crystal & symmetry & method & wavelength (dip in reflectance) [nm] \\
\hline
Sc5PtCu4 & P4/mmm & ML-r²SCAN & 446 \\
Tm2Zr2AlZn16Co10 & R-3m & ML-r²SCAN & 471 \\
SrNi2Ga2 & I4/mmm & ML-r²SCAN & 500 \\
Hf6Ga3Ag6Po2Ru15Rh6 & P4/mbm & ML-r²SCAN & 501 \\